Calculated results with some random noise added

Task: estimate the approximate HSE06 result for a complex of a Ti atom occupying a Zr site and an Y_Zr substitution in monoclinic ZrO2.
Answer: -1/-2 ionization level above the VBM 3.62 eV